Surrogate-model predictions

orthorhombic Al$_{4}$CO$_{4}$(110) covered by tetragonal Ba$_{4}$As$_{2}$O(101) / surrogate r2SCAN+rVV10 / work of separation: 0.98 J/m²